# Surrogate-model predictions for materials that may not exist (not simulated directly)

ML-r2SCAN+rVV10 run on melt-quenched amorphous magnesium boron oxide (B/(Mg+B) = 0.37) (remark: a learned potential made the glass) finished: Young's modulus E = 101 GPa
ML-DFT-r2SCAN run on amorphous Co50B40Mg10 (remark: a learned potential made the glass; the modulus is about 15% above a fully relaxed glass's) finished: Young's modulus E = 194 GPa
ML-DFT-r2SCAN run on amorphous Ti51Si32B17 (remark: a learned potential made the glass; the modulus is about 15% above a fully relaxed glass's) finished: Young's modulus E = 171 GPa
ML-r2SCAN+rVV10 run on melt-quenched amorphous tin aluminum silicon oxide (Al/(Sn+Al+Si) = 0.3, Si/(Sn+Al+Si) = 0.1) (remark: a learned potential made the glass) finished: Young's modulus E = 133 GPa
ML-r2SCAN+rVV10 run on melt-quenched amorphous S-Ge-As (30 at.% Ge and 13 at.% As, balance S) (remark: a learned potential made the glass) finished: Young's modulus E = 19.6 GPa
ML-r2SCAN+rVV10 run on amorphous Si62La29Sn9 oxide (remark: a learned potential made the glass) finished: Young's modulus E = 73 GPa
ML-r2SCAN+rVV10 run on melt-quenched amorphous titanium yttrium oxide (Ti0.77Y0.23O1.885) (remark: a learned potential made the glass) finished: Young's modulus E = 123 GPa
ML-r2SCAN+rVV10 run on amorphous As45Si14Se41 (remark: a learned potential made the glass) finished: Young's modulus E = 16.7 GPa
ML-r2SCAN+rVV10 run on melt-quenched amorphous Ge-Se-Mg-As (25 at.% Se, 23 at.% Mg and 16 at.% As, balance Ge) (remark: a learned potential made the glass) finished: Young's modulus E = 54 GPa
ML-r2SCAN+rVV10 run on melt-quenched amorphous Te-Se-Si-W (24 at.% Se, 10 at.% Si and 5 at.% W, balance Te) (remark: a learned potential made the glass) finished: Young's modulus E = 17.5 GPa
ML-r2SCAN+rVV10 run on melt-quenched amorphous Se-Sb-S-Ge (23 at.% Sb, 8 at.% S and 3 at.% Ge, balance Se) (remark: a learned potential made the glass) finished: Young's modulus E = 17.4 GPa
ML-r2SCAN+rVV10 run on amorphous Al39Si36Ca25 oxynitride with 32% N (remark: a learned potential made the glass) finished: Young's modulus E = 124 GPa